Estimates, from a fitted model

ML-estimated band gap [eV]
K2NaInCl6 | 4.48
EuTe4Y2 | 1.20
Ag6INF4 (C2/c) | 2.05
BaAgI3O9 | 3.22
LiZnB2PS7 | 3.22
InAs2Se4Br | 1.70
Tl6SeBr4 | 1.94
Cu2Sn0.77Ge0.23S3 (Cc) | 1.16
In1.2Al2.8S5 | 3.02
Zr2O0.92S0.08N2 | 3.12
NiSe0.25S0.75 | 0.12
Lu0.83Yb0.17VO4 | 3.75
KTlO2 | 2.48
Gd0.5B0.5PSe4 | 2.09
Si0.9Ge0.1O2 (P41212) | 7.57
Nd4Ti(SeO)4 | 0.41
In0.34Ga0.66N | 2.20
Ba2YGa0.1In0.9Te5 | 1.30
Mg2Tl2Te3 | 1.48
MoS4O12 | 2.86
Cs3In1.15Bi0.85Cl9 (P321) | 3.33
Y2NiO4 (Fd-3m) | 3.35
MgGa8O13 | 5.12
TlIn0.98Ga0.02Se2 | 1.32